Estimates, from a fitted model

Columns: ML-estimated room-temperature thermal conductivity [W/(m K)]; ML-estimated highest zone-centre phonon frequency [cm⁻¹]; ML-estimated formation enthalpy [eV/atom]
TeP3 (space group Im-3) | 3.32 480 -0.04
Ir$_2$Ca$_3$S$_7$ | 3.19 380 -1.33
AlY$_3$O$_6$ | 4.77 740 -3.84
Fe3Sn2Te6 | 1.46 220 -0.22
CuSe$_{0.3}$Te$_{0.7}$ | 9.6 210 -0.15
TaPrO$_4$ (space group P2/c, no. 13) | 2.82 800 -3.52
SmSb12Cr4 | 2.29 230 -0.23
AgO2Bi | 1.75 580 -0.85
SrAsF$_7$ | 1.45 720 -2.95
AgGaCa$_2$Cs$_2$Cl$_{10}$ | 0.420 360 -2.09
BiZn$_2$NaIn$_4$Se$_{10}$ | 0.92 250 -0.69
ScYbSi$_2$O$_7$ | 4.91 1100 -3.51
KAg9S5 | 0.290 290 -0.26
ScBiS2O | 1.87 530 -1.72
Ga$_3$Al$_3$Sr$_{15}$Se$_{14}$S$_{10}$ | 0.94 420 -1.94
AlOBr | 5.6 850 -2.54
Ru0.75Ir0.25S1.95 | 15.2 460 -0.64
Cu$_3$Ta$_4$Eu$_2$As$_6$O$_{24}$ | 1.92 900 -2.19
PtRb$_8$SiO$_{13}$ | 0.81 1000 -1.49
PdNiLa | 18.7 210 -0.60
VRb$_3$Se$_4$ | 0.73 370 -1.16
Ru$_3$Fe$_4$O$_{12}$ | 9.0 690 -1.44
Ga$_2$Mn | 11.8 260 -0.19
SbCrO$_3$ | 3.18 710 -1.89